ML-r2SCAN predicts that the (001) surface of RaCoB2IO9 in P-1 (from the bulk band edges) has an ionization energy of 5.24 eV.